Machine-learning estimates for known or invented materials (not simulated directly).

[ML-DFT-r2SCAN] MnMo on top of a-ZrO2, with 2 O/nm² at the interface (remark: a learned potential made the glass): ideal work of separation with unrelaxed surfaces = 3.08 J/m2
[ML-DFT-r2SCAN] crystalline ScWN2 on amorphous ZrO2 with 2 O/nm² between them (remark: a learned potential made the glass): ideal work of separation with unrelaxed surfaces = 4.18 J/m2
[ML-DFT-r2SCAN] Si3Mo on top of a-Al2O3 (remark: a learned potential made the glass): ideal work of separation with unrelaxed surfaces = 1.28 J/m2
[ML-DFT-r2SCAN] largely disordered MgNi on top of a-ZrO2 (remark: a learned potential made the glass): ideal work of separation with unrelaxed surfaces = 3.20 J/m2
[ML-DFT-r2SCAN] crystalline Zr3MoC4 on amorphous Al2O3 (remark: a learned potential made the glass): ideal work of separation with unrelaxed surfaces = 1.41 J/m2
[ML-DFT-r2SCAN] Nb3Pt on top of a-HfO2, with 4.5 O/nm² at the interface (remark: a learned potential made the glass): ideal work of separation with unrelaxed surfaces = 3.44 J/m2
[ML-DFT-r2SCAN] ZnZr on amorphous Al2O3 (remark: a learned potential made the glass): ideal work of separation with unrelaxed surfaces = 1.99 J/m2
[ML-DFT-r2SCAN] MoV on top of a-Al2O3, with 2 O/nm² at the interface (remark: a learned potential made the glass): ideal work of separation with unrelaxed surfaces = 2.28 J/m2
[ML-DFT-r2SCAN] largely disordered Hf3Pb on top of a-Al2O3, with 7 O/nm² at the interface (remark: a learned potential made the glass): ideal work of separation with unrelaxed surfaces = 2.75 J/m2
[ML-DFT-r2SCAN] Mn3In on top of a-HfSiO4 (remark: a learned potential made the glass): ideal work of separation with unrelaxed surfaces = 0.37 J/m2
[ML-DFT-r2SCAN] crystalline Zr3MoN4 on top of a-Al2O3 (remark: a learned potential made the glass): ideal work of separation with unrelaxed surfaces = 1.78 J/m2
[ML-DFT-r2SCAN] crystalline HfAlC2 on top of a-HfO2, with 2 O/nm² at the interface (remark: a learned potential made the glass): ideal work of separation with unrelaxed surfaces = 3.67 J/m2
[ML-DFT-r2SCAN] MoPt on top of a-HfSiO4 (remark: a learned potential made the glass): ideal work of separation with unrelaxed surfaces = 1.34 J/m2
[ML-DFT-r2SCAN] BaLa on top of a-HfO2 (remark: a learned potential made the glass): ideal work of separation with unrelaxed surfaces = 2.54 J/m2
[ML-DFT-r2SCAN] crystalline MoNi on top of a-ZrO2 (remark: a learned potential made the glass): ideal work of separation with unrelaxed surfaces = 2.78 J/m2
[ML-DFT-r2SCAN] crystalline Al3Ag on top of a-ZrO2 (remark: a learned potential made the glass): ideal work of separation with unrelaxed surfaces = 2.10 J/m2
[ML-DFT-r2SCAN] Ta3Ni on top of a-Al2O3, with 4.5 O/nm² at the interface (remark: a learned potential made the glass): ideal work of separation with unrelaxed surfaces = 2.49 J/m2
[ML-DFT-r2SCAN] BeMn on top of a-ZrO2 (remark: a learned potential made the glass): ideal work of separation with unrelaxed surfaces = 3.02 J/m2
[ML-DFT-r2SCAN] Re3Ti on top of a-ZrO2 (remark: a learned potential made the glass): ideal work of separation with unrelaxed surfaces = 3.59 J/m2
[ML-DFT-r2SCAN] crystalline Hf3WN4 on top of a-ZrO2, with 4.5 O/nm² at the interface (remark: a learned potential made the glass): ideal work of separation with unrelaxed surfaces = 5.53 J/m2
[ML-DFT-r2SCAN] AlFe on top of a-ZrO2, with 4.5 O/nm² at the interface (remark: a learned potential made the glass): ideal work of separation with unrelaxed surfaces = 3.29 J/m2
[ML-DFT-r2SCAN] crystalline Nb3ZrC4 on top of a-HfSiO4 (remark: a learned potential made the glass): ideal work of separation with unrelaxed surfaces = 1.13 J/m2
[ML-DFT-r2SCAN] crystalline Zr on top of a-HfSiO4 (remark: a learned potential made the glass): ideal work of separation with unrelaxed surfaces = 3.08 J/m2
[ML-DFT-r2SCAN] Ti3Mn on amorphous SiO2 (remark: a learned potential made the glass): ideal work of separation with unrelaxed surfaces = 3.10 J/m2